formula & symmetry & theory & surface energy σ [J/m^2] \\
\hline
(001) LiPd$_6$Pb surface & P4/n, No. 85 & ML-r²SCAN & 1.30 \\